Estimates for ideal, clean interfaces

ML-predicted r²SCAN+rVV10 gives a Zr5Al3C(10-10)/Ca3WO6(010) junction (remark: this method failed a lab check: work of separation) a work of separation of 2.21 J/m². ML-predicted r²SCAN+rVV10 predicts that a CoGa(110)/Sb2Se3(101) junction (remark: this method failed a lab check: work of separation) has a work of separation of 0.64 J/m². ML-predicted r²SCAN+rVV10 gives a PtS(101)/InTaO4(11-1) junction a work of separation of 1.19 J/m². ML-predicted r²SCAN+rVV10 predicts that a KCl(100)/LiI(111) junction has a work of separation of 0.38 J/m². ML-predicted r²SCAN+rVV10 predicts that a Ni3N(0001)/ZnSe(111)A junction (remark: this method failed a lab check: work of separation) has a work of separation of 1.64 J/m². ML-predicted r²SCAN+rVV10 predicts that a Zr(10-11)/Ca2SiO4(010) junction (remark: this method failed a lab check: work of separation) has a work of separation of 1.55 J/m². ML-predicted r²SCAN+rVV10 gives a RbF(100)/ZnSe2(100) junction a work of separation of 0.2 J/m². ML-predicted r²SCAN+rVV10 gives an Ag(110)/tetragonal YSi2(001) junction a work of separation of 2.11 J/m².